Output of a DFT surrogate for real and hypothetical materials (not first-principles results)

ML-HSE06 gives Bi3 In9 O24 Sc4 (14-50) (R-3) (from the bulk band edges) an ionisation energy of 6.09 eV.
ML-r2SCAN+rVV10 with HSE06 band edges predicts that a Bi (0001)/BaF2 (111) stack has a Schottky barrier height for electrons of 3.86 eV.
ML-HSE06 gives ZnH21C19N15O5 (0001) (P-3m1) (from the bulk band edges) an ionisation energy of 7.09 eV.
ML-r2SCAN+D4 gives a (11-23) slab of scandium(III) telluride (Sc2Te3) (P-3c1) an ionisation energy of 5.28 eV.
ML-r2SCAN, from the Fermi surface predicts that Ag1 Ba3 (Pnma) has an average plasma frequency ωp of 1.33 eV.
ML-r2SCAN+rVV10 gives a Ce (111)/rutile-type TiO2 (101) stack (remark: this method failed a lab check) an ideal work of separation of 2.52 J m⁻².
ML-r2SCAN gives the largely disordered Pt3Ca–a-ZrO2 interface (remark: a learned potential made the glass) a work per unit area to separate the interface without relaxation of 2.91 J m⁻².
ML-HSE06 predicts that Ca2 S4 Sn1 (010) (Ama2) (from the bulk band edges) has an ionisation energy of 5.85 eV.